Machine-learning estimates, not calculations

ML-predicted DFT-HSE06 run on zinc-blende SiGe (F-43m), interstitial Fe next to interstitial O, an ordered alloy finished: binding energy (> 0 is attractive) for EF at the VBM = 0.41 eV